ML estimates.

Ti3Zr/a-HfSiO4 stack, with 2 interfacial O atoms per nm²
functional: ML-r²SCAN
remark: a learned potential made the glass
rigid work of separation: 2.9 J/m2

amorphous 82HfO2–18PbO (mol%)
functional: ML-r²SCAN
remark: a learned potential made the glass
static relative permittivity: 20

BaPb2O3 (space group P-3)
functional: ML-r2SCAN+U
electron band mass: 0.6 m₀

SrFe12O19 (space group P63/mmc), (0001) surface
functional: ML-RPBE
RPBE ΔE_ads(*H): -1.1 eV

Zr3CoPd2C (space group C2/m)
functional: ML-r²SCAN
formation energy: -0.6 eV/atom

LaPtAl11 (space group C2/m)
functional: ML-r²SCAN
Drude plasma energy ħΩ_p: 5.9 eV

TiNb2Ge6 (space group C222)
functional: ML-r²SCAN
predicted energy gap: 0.0 eV

NaSrNbTe4 (space group P-1)
functional: ML-r²SCAN
electronic dielectric permittivity εel (r2SCAN meta-GGA): 7.3